{"formula": "Y2ZrGe4Pt10Rh5", "sg": "Cc", "xc": "ML-r²SCAN", "average interband dielectric loss factor ε″ over the 800–2500 nm band": 42}